A fitted model's guesses for materials that may not exist (not first-principles results).

- Bi5Mg3LaRb3Cs3 (P2/c), (10-1)-oriented surface: ML-r²SCAN+rVV10 surface energy per unit area 0.3 J m-2
- Ti8HgCa3Br40 (Cm), (100)-oriented surface: ML-r2SCAN meta-GGA surface energy per unit area 0.0 J m-2